Values estimated by a neural network for known or invented materials (not first-principles results).

We ran ML-r²SCAN+D3 on amorphous As$_{23}$Ge$_{21}$Te$_{56}$ (remark: a learned potential made the glass) and found that its formation energy per atom (ΔE$_{f}$) is 0.09 eV/atom.
When $\mathrm{S_{i}}$ diffusion in SnSc$_{3}$S$_{2}$ (No. 189) (path: the easiest) is calculated with ML-r²SCAN on a learned potential's paths, the migration energy ΔE$_{m}$ is 0.95 eV.
When Mg substituting for Al ($\mathrm{Mg_{Al}}$) in AlPO$_{4}$ (No. 152) is calculated with ML-r²SCAN with HSE06 band edges (remark: further charges may be stable), the (1−/0) defect level above the top of the valence band is 2.25 eV.
We ran ML-r²SCAN+rVV10 on monolayer MoS2 on Mg(10-10) and found that its W$_{ad}$ (unrelaxed) is 0.66 J m-2.